# Machine-learning estimates for known or invented materials

[ML-r2SCAN+rVV10] Cs2NaLaCl6 (space group Fm-3m): static k value = 7.8
[ML-r2SCAN+U] Sn6Sb2As4O21 (space group P21/c) (remark: without LO-TO splitting): highest phonon wavenumber at q = 0 (without LO–TO splitting) = 909 cm-1
[ML-DFT-r2SCAN] Ti3Nb/a-Al2O3 interface, with 7 interfacial O atoms per nm² (remark: a learned potential made the glass; this method failed a lab check): effective metal work function = 3.76 eV
[ML-DFT-HSE06] (010) CrO2F2 surface (space group P21/c), from the bulk band edges: IP = 10.15 eV
[ML-DFT-HSE06] Pb2InNpBr8 (space group P2/m): estimated energy gap = 2.75 eV
[ML-DFT-r2SCAN] Ba2Rh3Ir2Ge4 (space group Fmmm): estimated energy gap = 0.00 eV
[ML-DFT-r2SCAN] AuZn on Si(110), with segregated Hf: energy per unit interface area = 0.56 J/m²
[ML-r2SCAN+rVV10 with HSE06 band edges] Fd-3m SrPd2(110) on Ima2 Sr2In2O5(100) (remark: this method failed a lab check): Schottky barrier to the conduction band = 0.42 eV
[ML-DFT-r2SCAN] amorphous Ag41In36Zn23 oxide (remark: a learned potential made the glass): static relative permittivity = 15.5
[ML-r2SCAN+rVV10] tetragonal Ta3B2 (100)/rhombohedral NaYS2 (10-14) (remark: this method failed a lab check): interfacial work of separation = 1.70 J/m²
[ML-r2SCAN+rVV10 with HSE06 band edges] KAuSe (space group Cmcm), As(Se) (remark: further charges may be stable): charge-state transition level (-/0) referenced to the VBM = 1.43 eV
[ML-r2SCAN+rVV10] KGaBr4 (space group R3c): hole effective mass = 4.5 mₑ
[ML-r2SCAN+rVV10] amorphous B79Ti11Ba10 oxide (remark: a learned potential made the glass): ΔE_f = -2.72 eV atom⁻¹
[ML-DFT-r2SCAN] amorphous NiLaBi (atomic ratio Ni:La:Bi = 80:13:7) (remark: a learned potential made the glass; the modulus is about 15% above a fully relaxed glass's): Young's modulus = 79 GPa
[ML-r2SCAN+D4] (101) InSn2Se4 surface (space group I-42d): electron work function = 4.85 eV
[an ML model of a learned potential] amorphous GeSiSe (atomic ratio Ge:Si:Se = 21:11:68): mass density (ρ) = 3.58 g cm⁻³
[ML-r2SCAN with hybrid band edges] amorphous Y0.7Zr0.3O1.65 on Si (remark: a learned potential made the glass; this method failed a lab check): barrier height for electrons going from Si to Y0.7Zr0.3O1.65 = 1.61 eV
[ML-DFT-r2SCAN] InAsO4·2H2O (space group P21/c): hole effective mass = 9.5 mₑ
[ML-r2SCAN+rVV10] orthorhombic Cu2SnTe3 (010)/hexagonal VP (10-10) (remark: this method failed a lab check): interfacial work of separation = 0.95 J/m²
[ML-DFT-HSE06] (110) MgF2 surface (space group P42/mnm), from the bulk band edges: IP = 11.16 eV
[ML-r2SCAN+rVV10 with HSE06 band edges] monolayer PdS2 on CoSi2(110) (remark: this method failed a lab check): Schottky barrier to the conduction band = 0.82 eV
[an ML model of a dielectric-dependent hybrid with spin–orbit coupling] junction between K0.5Na0.5TaO3 and SrZr0.25Sn0.75O3 on BaTiO3(001) (remark: this method failed a lab check): barrier height for electrons going from K0.5Na0.5TaO3 to SrZr0.25Sn0.75O3 = 1.24 eV
[ML-DFT-r2SCAN] Ir3Au4In4 (space group Immm): plasma frequency = 4.48 eV
[ML-DFT-r2SCAN] MgZn3 (space group P63/mmc): average linear thermal expansion coefficient at 300 K = 23.7 10⁻⁶/K
[ML-r2SCAN+rVV10] Ca2Au2Bi (space group P4/mbm): estimated energy gap = 0.00 eV
[ML-DFT-r2SCAN] La2CuSi2 (space group C2/m): estimated energy gap = 0.00 eV
[ML-DFT-r2SCAN] InAl2BO6 (space group Pnma): bulk modulus B = 216 GPa
[ML-r2SCAN+rVV10] amorphous In51Sn32Mg9Fe8 oxide (remark: a learned potential made the glass): ΔE_f = -1.88 eV atom⁻¹
[ML-DFT-r2SCAN] Pd (space group Fm-3m), dilute Sn solute: solution energy referenced to the solute's elemental chemical potential = -2.04 eV
[ML-r2SCAN+rVV10 with HSE06 band edges] Pnma YScO3(100) on P4/nmm PbClF(001): barrier height for holes going from YScO3 to PbClF = 0.00 eV
[ML-r2SCAN with hybrid band edges] a-ZnO0.73N0.18–GaN interface (remark: a learned potential made the glass; this method failed a lab check): barrier height for electrons going from GaN to Zn1O0.73N0.18 = -0.78 eV
[ML-DFT-r2SCAN] amorphous Si–Ca–Mg–O–N (22.3 at.% Si, 11.9 at.% Ca, 5.6 at.% Mg, 56.6 at.% O and 3.6 at.% N) (remark: a learned potential made the glass): formation energy E_f = -2.95 eV atom⁻¹